Estimated by a model fitted to DFT

## 4H-SiC, complex of scandium in place of one silicon atom and zinc replacing a carbon atom
ML-estimated HSE06 results
binding energy with the Fermi level at mid-gap: 0.34 eV

## MgO in Fm-3m, B_Mg-La_Mg pair
ML-HSE06 results
remark: shallow levels aren't counted
thermodynamic 0/-1 level above the valence band: 6.09 eV

## SiO2 in P3221, C(i)^-2, α-quartz
ML-estimated r2SCAN results
diffusion barrier: 2.06 eV

## AlN, Pt interstitial [+2], wurtzite
ML-predicted HSE06 results
migration enthalpy: 1.71 eV

## β-Si3N4, complex of substitutional calcium on the silicon sublattice and a sulfur atom occupying a nitrogen site
estimated HSE06 results
binding energy (positive if they attract) (Ca_Si(0) + S_N(+1) → Ca_Si–S_N(+1)): 1.31 eV

## bixbyite In2O3, Co_i-F_i complex
surrogate HSE06 results
energy released by the reaction Co_i(+2) + F_i(0) → Co_i–F_i(+2): 0.95 eV

## Cu2O in Pn-3m, +1 state of Ag(i), cuprite
estimated r2SCAN results
kinetic barrier to long-range diffusion: 0.29 eV

## monoclinic ZrO2 in P21/c, interstitial Fe next to interstitial Fe
surrogate HSE06 results
remark: shallow levels aren't counted
CBM-referenced depth of ε(+1/0): 1.52 eV

## bixbyite Y2O3, Al_Y-Be_i pair
ML-estimated HSE06 results
neutral binding energy: 0.74 eV

## silicon, single Ag atom replacing Si with In at a site normally held by Si as its nearest neighbour
ML-predicted HSE06 results
neutral binding energy: 1.4 eV

## β-Ga2O3, complex of Fe on the Ga site and Fe replacing a Ga atom
ML-estimated HSE06 results
binding energy (attraction positive) for Fe_Ga(0) + Fe_Ga(+1) → Fe_Ga–Fe_Ga(+1): 0.13 eV

## hexagonal La2O3, Ta_La-Te_O pair
ML-HSE06 results
remark: shallow levels aren't counted
transition level above valence band (-2/-3): 5.25 eV

## corundum (Al2O3), first-neighbour pair formed by the Na-on-Al substitution and a single Na interstitial
ML-predicted HSE06 results
binding energy (positive if they attract) (Fermi level at the valence band's top): 0.01 eV

## hafnon, HfSiO4, Fe_int with charge +2
surrogate r2SCAN results
energy barrier for diffusion (excluding formation): 0.55 eV

## LiTaO3 in R3c, Co migration by the interstitial mechanism, rhombohedral, charge 0
ML-estimated r2SCAN results
migration barrier: 0.78 eV

## TiO2, As_i^+3, anatase
ML-estimated r2SCAN results
migration energy: 1.37 eV